Estimates for ideal, clean interfaces

LaInO3(100) covered by ZnSe(100) was studied in ML-predicted r2SCAN+rVV10, where its work of separation equals 0.87 J/m2.
Within ML-predicted r2SCAN+rVV10, TiRe(110) covered by LaMg3(110) is found to have a work of separation of 2.98 J/m2.
Within ML-predicted r2SCAN+rVV10, Lu2Sn2O7(110) covered by Th(110) (remark: this method failed a lab check: work of separation) is found to have a work of separation of 4.51 J/m2.
LiO(0001) covered by LaCu2(10-11) was studied in ML-predicted r2SCAN+rVV10 (remark: this method failed a lab check: work of separation), where its work of separation equals 5.26 J/m2.
Fd-3m Ge(110) on P4/nmm SmSF(001) was studied in ML-predicted r2SCAN+rVV10, where its work of separation equals 0.76 J/m2.
Within ML-predicted r2SCAN+rVV10, Al(111) deposited on BaO(110) (remark: this method failed a lab check: a work of adhesion's change between two substrates) is found to have a work of separation of 1.44 J/m2.
MgBr2(0001) covered by NiCl2(0001) was studied in ML-predicted r2SCAN+rVV10, where its work of separation equals 0.21 J/m2.
Cs2PbCl6(100) covered by Pa(101) was studied in ML-predicted r2SCAN+rVV10 (remark: this method failed a lab check: work of separation), where its work of separation equals 1.6 J/m2.
Within ML-predicted r2SCAN+rVV10, Cmcm YGe(010) on R-3m PtCoO2(01-12) is found to have a work of separation of 2.69 J/m2.
Al(111) covered by NbSi2(0001) was studied in ML-predicted r2SCAN+rVV10, where its work of separation equals 3.09 J/m2.
Within ML-predicted r2SCAN+rVV10, NiAl(110) on LaOCl(001) (matlockite structure) (remark: this method failed a lab check: a work of adhesion's change between two substrates) is found to have a work of separation of 0.31 J/m2.
Within ML-predicted r2SCAN+rVV10, rhombohedral Ga2O3(10-11) covered by Na(110) (remark: this method failed a lab check: work of separation) is found to have a work of separation of 1.48 J/m2.
Ba3SnO(111) covered by Nb3Sn(111) was studied in ML-predicted r2SCAN+rVV10, where its work of separation equals 2.04 J/m2.
Within ML-predicted r2SCAN+rVV10, Sn(101) covered by Tl(10-11) is found to have a work of separation of 0.95 J/m2.
Within ML-predicted r2SCAN+rVV10, NaI(100) covered by RuSi(100) is found to have a work of separation of 0.96 J/m2.
Ti2Se(110) covered by Mo3Ga(111) was studied in ML-predicted r2SCAN+rVV10, where its work of separation equals 4.15 J/m2.
GaAs(111)B covered by YSF(0001) was studied in ML-predicted r2SCAN+rVV10, where its work of separation equals 0.66 J/m2.
Within ML-predicted r2SCAN+rVV10, Al(111) on CeO2(111) (fluorite structure) (remark: this method failed a lab check: a work of adhesion's change between two substrates) is found to have a work of separation of 1.8 J/m2.
Within ML-predicted r2SCAN+rVV10, Fm-3m LuS(100) on Pm-3m TiTc(110) is found to have a work of separation of 2.31 J/m2.
Within ML-predicted r2SCAN+rVV10, LuVO4(100) covered by Cs2GeF6(111) is found to have a work of separation of 0.23 J/m2.
LaCuO2(11-20) covered by AuSn4(001) was studied in ML-predicted r2SCAN+rVV10 (remark: this method failed a lab check: work of separation), where its work of separation equals 0.73 J/m2.
Na(110) covered by Nb2B3(010) was studied in ML-predicted r2SCAN+rVV10, where its work of separation equals 1.32 J/m2.
PaN(111) covered by Yb(111) was studied in ML-predicted r2SCAN+rVV10, where its work of separation equals 1.8 J/m2.
Within ML-predicted r2SCAN+rVV10, R-3c Ga2O3(01-12) on Fm-3m RbI(110) is found to have a work of separation of 0.4 J/m2.
TlCl(110) covered by Co2MnAl(100) was studied in ML-predicted r2SCAN+rVV10 (remark: this method failed a lab check: work of separation), where its work of separation equals 1.03 J/m2.
HoRh(110) covered by Ru2B3(10-12) was studied in ML-predicted r2SCAN+rVV10, where its work of separation equals 3.84 J/m2.
Within ML-predicted r2SCAN+rVV10, FeRh(110) covered by NiSi2(111) is found to have a work of separation of 3.2 J/m2.
NiAl(110) covered by Co2Al9(001) was studied in ML-predicted r2SCAN+rVV10, where its work of separation equals 3.03 J/m2.
hexagonal CdS(11-20) covered by trigonal SiO2(01-11) was studied in ML-predicted r2SCAN+rVV10, where its work of separation equals 0.62 J/m2.
RbF(100) covered by FePt(101) was studied in ML-predicted r2SCAN+rVV10 (remark: this method failed a lab check: work of separation), where its work of separation equals 0.39 J/m2.
Within ML-predicted r2SCAN+rVV10, SrF2(110) covered by KZnF3(100) is found to have a work of separation of 1.03 J/m2.
Within ML-predicted r2SCAN+rVV10, Al(110) covered by Y2C3(110) is found to have a work of separation of 2.09 J/m2.